Estimates, from a fitted model

Columns: ML-estimated shear modulus [GPa]; ML-estimated Debye temperature [K]; ML-estimated bulk modulus [GPa]; ML-estimated thermal conductivity κ [W/(m K)]; ML-estimated enthalpy of formation [eV per atom]
Ti$_{2}$Nb$_{4}$InO$_{7}$: 95 481 189 5.2 -2.42
TiC$_{0.85}$N$_{0.15}$: 200 916 245 38.4 -1.10
ScMo$_{2}$: 57 352 172 36.2 -0.06
EuGdAu5: 28.3 161 94 19.9 -0.68
iodosyl sulfate: 13.8 204 24.7 2.15 -0.70
CrGe$_{2}$: 85 467 118 3.87 -0.04
RhMn$_{2}$: 75 384 132 24.9 -0.27
CrMnNi: 72 415 133 15.1 -0.12
BrCl: 4.62 128 7.5 1.24 -0.12
BaGd2Al2O7: 94 506 155 2.70 -3.62
Cr$_{6}$CdCu$_{3}$O$_{13}$: 66 494 170 5.7 -1.91
VNbCr2O8: 77 562 118 3.81 -2.53
BaSO$_{2}$: 24.9 282 51 2.10 -2.36
Fe$_{0.9}$Ni$_{0.1}$: 68 421 146 54 -0.01
Li$_{2}$Cu$_{6}$Si$_{3}$Ge$_{3}$O$_{19}$: 44.4 474 85 3.85 -1.93
Eu$_{2}$MnP$_{2}$: 34.2 263 51 2.36 -1.25
CaSm2Al2O7: 109 604 173 3.26 -3.65
GdNb$_{2}$Rh$_{2}$: 41.7 230 148 17.1 -0.48
Ni$_{4}$Sb$_{9.58}$Sn$_{2.42}$: 40.3 238 81 18.2 -0.21
LiLaF$_{4}$: 32.8 372 77 4.14 -4.07
ZnZrNi2Sn2: 61 328 120 18.1 -0.50
Ca$_{0.98}$Mn$_{0.02}$O$_{2}$H$_{2}$: 20.9 408 32.8 12.5 -2.04
monoclinic LiY$_{2}$NbO$_{6}$ [P2$_{1}$/c]: 65 480 115 2.35 -3.37
Nd2Mn2O7: 91 521 185 3.96 -2.88